Surrogate-model predictions

Q: What does ML-predicted HSE06 give for Re on Ga's site next to Si on O's site in beta-Ga2O3 (C2/m)?
A: The pair binding energy for Re_Ga⁺² + Si_O⁺² → (Re_Ga-Si_O)⁺⁴ (energy released on pairing) is -0.54 eV.

Task: estimate the surrogate HSE06 result for a complex of Zn-site Al and Ga-site B (AlZn–BGa) in InGaZnO₄ (IGZO) (P2/m) (ordered alloy).
Answer: pair binding energy for neutral pair from neutral constituents (energy released on pairing) 0.1 eV